Surrogate-model predictions for known or invented materials (not first-principles results):

## Ba$_3$Al$_4$O$_9$ [P$\bar{1}$], Pr$_\text{Ba}$
ML-r2SCAN with HSE06 band edges results
remark: further charges may be stable; 4f levels left out
charge-state transition level (−/0) referenced to the VBM: 5.4 eV

## β-Al$_{1.25}$Ga$_{0.75}$O$_3$/β-Al$_{1.5}$Ga$_{0.5}$O$_3$ on β-Al$_{0.5}$Ga$_{1.5}$O$_3$(010)
an ML model of a dielectric-dependent hybrid + SOC results
remark: this method failed a lab check
CBO (β-Al$_{1.5}$Ga$_{0.5}$O$_3$ − β-Al$_{1.25}$Ga$_{0.75}$O$_3$): 0.2 eV